The numbers that follow are not calculations or measurements: all are machine-learned estimates of what the specified method would give. Some random noise has been added.

Entry for a single Ni interstitial immediately neighbouring Ca at a site normally held by C in diamond: ML-HSE06 binding energy (drop in energy from two distant neutral defects to one neutral pair) = 6.7 eV.
Density functional theory with ML-HSE06 puts the pair dissociation energy (energy needed to split the neutral pair into isolated neutral defects) for a single vanadium interstitial immediately neighbouring a single Sn atom replacing Zr in monoclinic ZrO2 at 1.03 eV.
Turning to the 1NN complex of substitutional In on the Si site with one Na atom in place of a host Si atom in 3C-SiC (remark: all defects neutral), the ML-HSE06 pairwise binding energy amounts to 0.39 eV.
The ML-HSE06 value of the defect-defect binding energy for the first-neighbour pair formed by Co at an interstitial site and Au substituting for Al in wurtzite AlN (remark: all defects neutral) is about 5.2 eV.
The neutral-state binding energy for B occupying one Hf site in the first coordination shell of the Si vacancy in HfSiO4, according to ML-HSE06, is 1.2 eV.
The ML-HSE06 data give the pair binding energy (energy of the isolated neutral defects minus that of the neutral pair) for the Zr_i defect next to a single Li atom replacing Zn in wurtzite ZnO as about 4.72 eV.
The short answer is that the ML-HSE06 binding energy for the nearest-neighbour pair of substitutional Cl on the O site and one Ta atom in an interstitial position in Cu2O (remark: all defects neutral) is -0.2 eV.
The binding energy (energy released when two neutral defects form a neutral pair) that ML-HSE06 assigns to the first-neighbour pair formed by one Mn atom in place of a host Ga atom and Sc at an interstitial site in crystalline InGaZnO4, with Ga and Zn ordered in rows is 0.59 eV.
Applied to 3C-SiC containing the Cl_C substitutional defect and the Zn-on-Si substitution as nearest neighbours, ML-HSE06 gives the binding energy (energy released when two neutral defects form a neutral pair) as 4.5 eV.
As for the 1NN complex of the O_i defect with F substituting for Te in zinc-blende CdTe, the neutral complex binding energy with ML-HSE06 comes out at 1.89 eV.
